Note: every value here is a machine-learned estimate of the named method's result; none was calculated or measured. Some random noise has been added.

For Sb at a site normally held by Si with the Li_i defect as its nearest neighbour in SiGe, ordered as zinc blende (the real alloy is random), the complex binding energy (sum of the two neutral formation energies minus that of the neutral pair) expected from surrogate HSE06 is about 0.46 eV.
This section concerns silicon with interstitial C sitting right next to the Co_Si substitutional defect, whose neutral-state binding energy in surrogate HSE06 is 2.1 eV.
In surrogate HSE06, the pairing energy (isolated neutral defects minus neutral pair, positive if bound) associated with a pair of adjacent defects in SiGe (F-43m) comprising Ta at a site normally held by Si and the S_i defect is about 2.23 eV.
The predicted binding energy (drop in energy from two distant neutral defects to one neutral pair) for a defect pair in SiGe (F-43m) with the Re-on-Si substitution next to the Se_Ge substitutional defect, using surrogate HSE06, is about 2.10 eV.
